Estimated by a model fitted to DFT

Calculations on CsCl-type TmTl(110) deposited on tetragonal Nb3Si(110) with ML-r2SCAN+rVV10 yield a separation work of 2.91 J/m^2.
With ML-r2SCAN+rVV10, we obtain for tetragonal Ir3Si(110) deposited on orthorhombic K2PtS2(011) (remark: this method failed a lab check: work of separation) a separation work of 1.48 J/m^2.
With ML-r2SCAN+rVV10, we obtain for I4/mmm MoSi2(001) on Cmcm CaSO4(010) (remark: this method failed a lab check: work of separation) a separation work of 0.47 J/m^2.
With ML-r2SCAN+rVV10, we obtain for P63/mmc TlInS2(0001) on P63/mmc ScAl3C3(0001) a separation work of 1.53 J/m^2.
With ML-r2SCAN+rVV10, we obtain for P6/mmm NdGa2(10-12) on Fm-3m Al(100) a separation work of 1.99 J/m^2.
With ML-r2SCAN+rVV10, we obtain for anti-Ruddlesden-Popper Ca4P2O(001) deposited on orthorhombic Ag2SiO3(001) a separation work of 1.84 J/m^2.
Calculations on fcc Co(111) deposited on orthorhombic IrSi(011) with ML-r2SCAN+rVV10 yield a separation work of 3.58 J/m^2.
Calculations on cubic YB12(110) deposited on α-Ta(110) with ML-r2SCAN+rVV10 yield a separation work of 5.47 J/m^2.